At the ML-r²SCAN+rVV10 level, Sn(101) (I4_1/amd) on a KLaTe2(0001) (R-3m) substrate (remark: this method failed a lab check) shows an ideal work of separation (W_sep) of 0.32 J/m².

At the ML-r²SCAN+rVV10 level, Ag2SiS3(001) (P2_1/c) on a Zr3GeO8(101) (I-42m) substrate (remark: this method failed a lab check) shows an ideal work of separation (W_sep) of 0.89 J/m².